# Learned estimates of DFT results for known or invented materials (not simulated directly)

We ran ML-r2SCAN on Zr₄ZnGa₃ (Imm2, orthorhombic) and found that its plasma frequency is 3.56 eV.
We ran ML-r2SCAN on Zr₁₂CoCu₃ (P4/mmm, tetragonal) and found that its plasma frequency is 2.84 eV.
When amorphous 70.8SnO₂-24.2Al₂O₃-5GeO₂ (mol%) is calculated with ML-r2SCAN (remark: a learned potential made the glass), the static dielectric constant is 12.4.
We ran ML-HSE06 on the (312) facet of Zn₂OTe (I4̄2d, tetragonal) (from the bulk band edges) and found that its ionization energy is 5.59 eV.
When the (110) facet of V₂MoPd (Fm3̄m, cubic) is calculated with an ML model of the study of adsorption in HSE06+D4 (starting from r²SCAN's structures), the adsorption energy of H by HSE06+D4 is -1.09 eV.
We ran an ML model of the study of a defect (r²SCAN, against HSE06's band edges, with one trapped carrier's self-interaction removed) on an interstitial platinum atom (Ptᵢ) in YAP (YAlO₃) (remark: further charges may be stable) and found that its defect's formation energy in mid-gap, under the growth that favours it is 8.12 eV.
We ran ML-RPBE on the (010) surface of BiNbO4 (Pnna) and found that its adsorption energy of O by RPBE is 3.18 eV.
We ran ML-HSE06 on the (102) surface of BaSrMgS3 (Pnma) (from the bulk band edges) and found that its ionization energy is 5.18 eV.
When La₃Lu₂P₂N₃O₂₀ (Pmmn, orthorhombic) is calculated with ML-r2SCAN, the static permittivity is 10.0.
When the (001) facet of Zn₃In₄Te₉ (C2, monoclinic) is calculated with ML-r²SCAN+rVV10, the surface energy is 0.49 J/m2.
We ran ML-r2SCAN on Sr₃Y₂Mg₄P₂Au₅ (F4̄3m, cubic) and found that its predicted band gap is 0.00 eV.
When the (110) surface of LaP (Pnma) is calculated with ML-r2SCAN, the work function is 3.10 eV.